Predictions of a model fitted to DFT (not first-principles results).

Task: estimate the ML-r2SCAN+rVV10 result for amorphous Ni oxynitride with 42% N (remark: a learned potential made the glass).
Answer: density ρ 6.02 g/cc

Q: What does ML-r2SCAN+rVV10 give for non-crystalline Zr0.56La0.28Hf0.16O1.86 (remark: a learned potential made the glass)?
A: The density ρ is 6.32 g/cc.

Q: What does ML-r2SCAN+rVV10 give for non-crystalline Al0.45Sn0.3Ga0.18Zn0.07O1.61 (remark: a learned potential made the glass)?
A: The density ρ is 4.97 g/cc.

Task: estimate the ML-r2SCAN+rVV10 result for non-crystalline Ca0.56B0.44O1.22 (remark: a learned potential made the glass).
Answer: density ρ 2.80 g/cc

Task: estimate the ML-r2SCAN+rVV10 result for non-crystalline Zr0.58Ti0.36Lu0.06O1.97 (remark: a learned potential made the glass).
Answer: density ρ 5.23 g/cc

Q: What does ML-r2SCAN+rVV10 give for amorphous Si45B40Fe8Zr7 oxide (remark: a learned potential made the glass)?
A: The density ρ is 2.44 g/cc.

Task: estimate the ML-r2SCAN meta-GGA result for a-Fe0.47B0.31Ta0.22 (remark: a learned potential made the glass).
Answer: density ρ 10.42 g/cc

Task: estimate the ML-r2SCAN+rVV10 result for non-crystalline Si0.69Nb0.19La0.12O2.03 (remark: a learned potential made the glass).
Answer: density ρ 3.18 g/cc